Values estimated by a neural network (not first-principles results)

At the ML-r2SCAN+rVV10 level, bilayer Ta₃RhTe₈ (remark: this method failed a lab check) shows a work of adhesion (Wad) of 0.36 J/m2.